Machine-learning estimates, not calculations

compound, system, theory, result
beta-SiC, complex of Hf replacing C and N in an interstitial position, ML-estimated HSE06, E_bind (positive = bound) for EF at the VBM 0.3 eV
monoclinic HfO₂, complex of Ta replacing Hf and C in an interstitial position, ML-estimated HSE06, E_bind (positive = bound) for (Ta_Hf–Cᵢ)²⁻ from Ta_Hf⁰ + Cᵢ²⁻ 0.82 eV